ML-r2SCAN+rVV10 with HSE06 band edges gives Dy_Cd in SnCdAg2Se3S (Cm) (remark: further charges may be stable; 4f levels left out) a (1+/0) CTL below the CBM of 0.02 eV.

ML-r2SCAN predicts that yttrium tin telluride (Y4SnTe4) (I4/m) has a Young's modulus E of 66 GPa.

ML-r2SCAN gives the Sm-Au-Sr compound SmAuSr (P63/mmc) a plasma frequency along the direction where it is highest of 3.24 eV.

ML-PBE0 predicts that Bi2KO2N (P-3m1) has a predicted smallest valence-to-conduction band separation at the same k-point of 2.52 eV.

ML-r2SCAN predicts that Cr3SiNi3Sn (P42/n) has a net spin moment of 0.000 Bohr magnetons per atom.

ML-r2SCAN gives YGe2S3 (P21/c) an IR intensity summed over all modes of 3438 km/mol.

ML-r2SCAN+rVV10 gives SrZn2Sb2 (Pnma) an average elastic wave velocity v_m of 2.21 km s⁻¹.

ML-r2SCAN+rVV10 shifted to the HSE06 gap gives lead bismuth telluride (PbBi2Te4) (C2/c) a birefringence at 589 nm of 0.94.